Output of a DFT surrogate for possibly hypothetical materials (not calculations).

Q: What does ML-r2SCAN meta-GGA give for ordered LiAlSe0.5S1.5 [#5]?
A: The low-frequency dielectric constant is 6.6.

Task: estimate the ML-r2SCAN+U and PBEsol+U result for Mn(CO3)2 [#1].
Answer: low-frequency dielectric constant 8.8

Q: What does ML-r2SCANh give for SrPb2SeS2 [#71]?
A: The low-frequency dielectric constant is 86.

Task: estimate the ML-r2SCANh result for Be2GeON2 [#26].
Answer: low-frequency dielectric constant 8.3

Q: What does ML-r2SCAN meta-GGA give for La2ScGaTe6 [P63/mmc]?
A: The low-frequency dielectric constant is 19.5.

Q: What does ML-r2SCAN meta-GGA give for Ti22Ta2O49 [#25]?
A: The low-frequency dielectric constant is 87.

Q: What does ML-r2SCAN and r2SCAN+rVV10 give for ScBiSb2S6 [#12]?
A: The low-frequency dielectric constant is 51.2.

Task: estimate the ML-r2SCAN meta-GGA result for Ba7Sn(BO3)6 [R-3].
Answer: low-frequency dielectric constant 11.4

Q: What does ML-r2SCAN and r2SCAN+rVV10 give for ordered Cs2.25K0.75Sb [#154]?
A: The low-frequency dielectric constant is 12.3.

Task: estimate the ML-HSE06 hybrid DFT result for Bi3NbS7 [#4].
Answer: low-frequency dielectric constant 49.6

Task: estimate the ML-r2SCAN meta-GGA result for ScP3O6 [#182].
Answer: low-frequency dielectric constant 7.1

Q: What does ML-r2SCAN meta-GGA give for Ba6Bi2Te3O18 [#71]?
A: The low-frequency dielectric constant is 30.7.

Task: estimate the ML-r2SCAN and r2SCAN+rVV10 result for KLiTe [#62].
Answer: low-frequency dielectric constant 8.0

Task: estimate the ML-r2SCAN meta-GGA result for Tl2Mo2O9 [#122].
Answer: low-frequency dielectric constant 16.0

Q: What does ML-r2SCANh give for HgBe2Te3 [#9]?
A: The low-frequency dielectric constant is 11.2.

Q: What does ML-HSE06 hybrid DFT give for ZrBe2ZnSi2O9 [#167]?
A: The low-frequency dielectric constant is 12.2.

Q: What does ML-r2SCAN and r2SCAN+rVV10 give for Ca6AsPBr6 [#167]?
A: The low-frequency dielectric constant is 9.3.

Task: estimate the ML-r2SCAN and r2SCAN+rVV10 result for MoH35PdC16N7O9 [#2].
Answer: low-frequency dielectric constant 4.21

Task: estimate the ML-r2SCAN meta-GGA result for double perovskite Ca2ScSbO6.
Answer: low-frequency dielectric constant 17.8

Task: estimate the ML-HSE06 hybrid DFT result for Li3Sr3Y5O12 [#6].
Answer: low-frequency dielectric constant 17.6

Q: What does ML-r2SCAN meta-GGA give for BiHf7O16 [#1]?
A: The low-frequency dielectric constant is 23.9.

Task: estimate the ML-r2SCAN+rVV10, with HSE06's ε∞ result for MoO(VO4) [#85].
Answer: low-frequency dielectric constant 10.5

Task: estimate the ML-HSE06 hybrid DFT result for ordered Mg0.75Cd0.25O [#139].
Answer: low-frequency dielectric constant 15.4

Task: estimate the ML-r2SCAN meta-GGA result for Ca2Zr11O24 [#1].
Answer: low-frequency dielectric constant 23.2